Estimates from a network trained on simulations for known or invented materials

When La5Sn3As in P63/mcm is calculated with ML-r²SCAN, the ΔE_f is -1.12 eV atom⁻¹.